Provenance: each value below was estimated by a machine-learned model emulating the named method, and none was calculated or measured. Some random noise has been added.

The short answer is that the ML-predicted HSE06 hybrid DFT binding energy of the added interstitial for a complex of one vacancy and one Te on adjoining lattice sites in diamond-cubic Ge with the Pd_i defect attached (remark: all defects neutral) is 2.68 eV.
The ML-predicted HSE06 hybrid DFT functional places the pairing energy (neutral pair from neutral constituents, isolated defects minus complex) for the complex formed by substitutional Se on the O site and an interstitial H atom in cubic O₃Sc₂ at -0.05 eV.
The ML-predicted HSE06 hybrid DFT binding energy (positive if they attract) (between neutral defects) for the vacancy-Pd pair (v_As–Pd_Al) in B3 AlAs is 2.1 eV.
If ML-predicted r2SCAN meta-GGA is used for Mg substituting for Ge at the interface that Ge (001) forms with Al (remark: an idealized interface), the resulting segregation energy per dopant atom is -1.2 eV.
According to ML-predicted r2SCAN meta-GGA, the interfacial segregation energy (energy at the preferred interface site, taking the semiconductor interior as zero) for the Al interstitial at the interface between PtGe and Si (001) (remark: an idealized interface) equals -3.1 eV.
In this work, the segregation energy (final minus initial energy as the dopant leaves the semiconductor interior for the best interface site) for the Cr interstitial at the Si (001) face beneath a layer of TiSe (remark: an idealized interface) at the ML-predicted r2SCAN meta-GGA level is -0.46 eV.
